Calculated results with some random noise added

formula & space group & system & functional & remark & result \\
\hline
monoclinic HfO2 & P21/c & F on O's site next to Lu on Hf's site & approximate HSE06 & - & binding energy (positive if they attract) (F_O(+1) + Lu_Hf(0) → F_O–Lu_Hf(+1)) 0.3 eV \\
alpha-Al2O3 & R-3c & Ca on Al's site next to Mg on Al's site & approximate HSE06 & the host may rearrange around Ca_Al–Mg_Al(+1) & transition level below conduction band (+1/0) 7.04 eV \\